rhombohedral Ba-Ga-Cu compound Ba$_2$GaCu$_2$ [R-3m, #166]
functional: ML-r2SCAN+rVV10
imaginary part of the interband dielectric function at 0.5 eV: 46